Rough figures, taken from calculations and perturbed at random

Formula; System; Theory; Transition level ε(-/0) measured from the VBM [eV]
w-AlN; Ca-Ca pair (CaAl–CaAl); approximate HSE06; 1.22